Machine-learning estimates, not calculations

Compound & Functional & Remark & Result \\
\hline
γ-AgI (110)/hexagonal tungsten diselenide (0001) & ML-r2SCAN+rVV10 & - & ideal work of separation (W$_{sep}$) 0.23 J m⁻² \\
fcc platinum (110)/cubic TbHg (110) & ML-r2SCAN+rVV10 & - & ideal work of separation (W$_{sep}$) 4.48 J m⁻² \\
η′-Cu$_6$Sn$_5$ (110)/tetragonal copper indium sulfide (110) & ML-r2SCAN+rVV10 & this method failed a lab check: work of separation & ideal work of separation (W$_{sep}$) 1.02 J m⁻² \\
cubic barium stannate (110)/orthorhombic barium titanate (100) & ML-r2SCAN+rVV10 & - & ideal work of separation (W$_{sep}$) 1.51 J m⁻² \\
tetragonal Nb$_5$Te$_4$ (110)/orthorhombic Cu$_3$Sn (100) & ML-r2SCAN+rVV10 & - & ideal work of separation (W$_{sep}$) 1.09 J m⁻² \\
Pm-3m PdCu3(110) on R-3m CuRhO2(11-20) & ML-r2SCAN+rVV10 & this method failed a lab check: work of separation & ideal work of separation (W$_{sep}$) 2.17 J m⁻² \\
Fm-3m Ir(111) on R-3m LaCuO2(01-12) & ML-r2SCAN+rVV10 & this method failed a lab check: work of separation & ideal work of separation (W$_{sep}$) 1.63 J m⁻² \\
cubic hafnium dodecaboride (110)/hexagonal BaAgSb (10-10) & ML-r2SCAN+rVV10 & this method failed a lab check: work of separation & ideal work of separation (W$_{sep}$) 1.36 J m⁻² \\
P6/mmm HfB2(10-11) on R-3c LaAlO3(11-20) & ML-r2SCAN+rVV10 & this method failed a lab check: work of separation & ideal work of separation (W$_{sep}$) 2.02 J m⁻² \\
hexagonal titanium diboride (10-12)/cubic iron rhodium (100) & ML-r2SCAN+rVV10 & - & ideal work of separation (W$_{sep}$) 5.81 J m⁻² \\
rhombohedral indium monoselenide (0001)/4H silicon carbide (0001)B & ML-r2SCAN+rVV10 & - & ideal work of separation (W$_{sep}$) 0.58 J m⁻² \\
I4/mmm Ca4Sb2O(001) on P213 RuSi(100) & ML-r2SCAN+rVV10 & - & ideal work of separation (W$_{sep}$) 2 J m⁻² \\
B2 TiTc (111)/cubic gallium phosphide (110) & ML-r2SCAN+rVV10 & this method failed a lab check: work of separation & ideal work of separation (W$_{sep}$) 3.42 J m⁻² \\
fcc gold (110)/titanium disilicide (021) [Cmcm] & ML-r2SCAN+rVV10 & - & ideal work of separation (W$_{sep}$) 2.59 J m⁻² \\
bcc lithium (111)/hexagonal pentatitanium trisilicide (0001) & ML-r2SCAN+rVV10 & - & ideal work of separation (W$_{sep}$) 1.88 J m⁻² \\
cubic iridium (100)/tetragonal iron platinum (101) & ML-r2SCAN+rVV10 & - & ideal work of separation (W$_{sep}$) 4.82 J m⁻² \\
La(111) on Si-ended Mo5Si3(110) (W5Si3 structure) & ML-r2SCAN+rVV10 & this method has passed no lab check, and failed one on pairs that react & separation work 2.72 J m⁻² \\
I4/mcm Ta5Si3(101) on Pnna BiTaO4(010) & ML-r2SCAN+rVV10 & this method failed a lab check: work of separation & ideal work of separation (W$_{sep}$) 2.65 J m⁻² \\
Pnma SrRuO3(010) on Fm-3m MgSe(100) & ML-r2SCAN+rVV10 & this method failed a lab check: work of separation & ideal work of separation (W$_{sep}$) 1.62 J m⁻² \\
cubic YPt$_3$ (100)/tetragonal HgCdTe$_2$ (001) [zincblende (100)] & ML-r2SCAN+rVV10 & this method failed a lab check: work of separation & ideal work of separation (W$_{sep}$) 1.71 J m⁻² \\
hexagonal palladium silicide (0001)/cubic TaIr$_3$ (111) & ML-r2SCAN+rVV10 & - & ideal work of separation (W$_{sep}$) 4.02 J m⁻² \\
Im-3m Ta(110) on Fm-3m Pt(100) & ML-r2SCAN+rVV10 & - & ideal work of separation (W$_{sep}$) 6.88 J m⁻² \\
hexagonal PtSb (10-11)/bcc tungsten (111) & ML-r2SCAN+rVV10 & - & ideal work of separation (W$_{sep}$) 3.91 J m⁻² \\
hexagonal LaZn$_5$ (0001)/cubic ScPt$_3$ (111) & ML-r2SCAN+rVV10 & - & ideal work of separation (W$_{sep}$) 3.71 J m⁻² \\